formula & space group & system & theory & surface energy [J/m²] \\
\hline
CuAlO₂F & Ima2, no. 46 & (011) surface & ML-r2SCAN & 1.1 \\
Y₂Pt₂Ga & Immm, no. 71 & (101) surface & ML-r2SCAN & 1.3 \\